# Learned estimates of DFT results for known or invented materials (not simulated directly)

Task: estimate the ML-r2SCAN+rVV10 result for the Sb(0001)/YF₃(010) interface.
Answer: interlayer distance at the interface 2.98 Å

Task: estimate the ML-r2SCAN+rVV10 result for the Au(111)/TiSi-terminated Ti₅Si₃(0001) interface.
Answer: interlayer distance at the interface 1.96 Å

Task: estimate the ML-r2SCAN+rVV10 result for the Ni(001)/W₂B(101) interface.
Answer: interlayer distance at the interface 1.64 Å

Task: estimate the ML-r2SCAN+rVV10 result for the Ni(111)/AlN(11−20) interface.
Answer: interlayer distance at the interface 1.92 Å

Q: What does ML-r2SCAN+rVV10 give for the CoAl(110)/Li₃PO₄(110) interface?
A: The interlayer distance at the interface is 2.28 Å.

Q: What does ML-r2SCAN+rVV10 give for the Bi(0001)/TeO₂(101) interface?
A: The interlayer distance at the interface is 2.70 Å.

Q: What does ML-r2SCAN+rVV10 give for the AgMg(110)/KCl(110) interface?
A: The interlayer distance at the interface is 2.81 Å.

Q: What does ML-r2SCAN+rVV10 give for Zn(0001) on Mo-ended Mo3Si(001) (A15 structure)?
A: The interlayer distance at the interface is 1.78 Å.

Q: What does ML-r2SCAN+rVV10 give for the Pb(001)/α-cristobalite-structured SiO₂(101) interface?
A: The interlayer distance at the interface is 3.05 Å.

Task: estimate the ML-r2SCAN+rVV10 result for the Ta(110)/VB(111) interface.
Answer: interlayer distance at the interface 1.73 Å

Task: estimate the ML-r2SCAN+rVV10 result for Ir(111) on B-ended NbB2(0001) (aluminium diboride structure).
Answer: interlayer distance at the interface 1.89 Å

Q: What does ML-r2SCAN+rVV10 give for the Al(111)/TiO2-terminated SrTiO₃(001) interface?
A: The interlayer distance at the interface is 2.01 Å.

Q: What does ML-r2SCAN+rVV10 give for La(001) on Ni2B(101) (CuAl2 structure)?
A: The interlayer distance at the interface is 1.84 Å.

Task: estimate the ML-r2SCAN+rVV10 result for the Bi(0001)/YAlO₃(100) interface.
Answer: interlayer distance at the interface 2.61 Å

Task: estimate the ML-r2SCAN+rVV10 result for Sb(0001) on WO3(010) (monoclinic tungsten trioxide structure).
Answer: interlayer distance at the interface 2.00 Å

Q: What does ML-r2SCAN+rVV10 give for the K(110)/La₂SiO₅(100) interface?
A: The interlayer distance at the interface is 2.41 Å.